Estimates for ideal, clean interfaces

Compound, Theory, Work of separation per unit area [J m⁻²]
P63/mmc AuSn(0001) on P4/mmm PdHg(101), ML-predicted r2SCAN+rVV10, 1.83
film of Ag₂SO₄(001) on Na₂Te(111), ML-predicted r2SCAN+rVV10, 0.65